Compound; Functional; Remark; φ_Bn [eV]
TaN(100) contact to 1L Bi₂Se₃; ML-r2SCAN+rVV10 with HSE06 band edges; this method failed a lab check; -0.76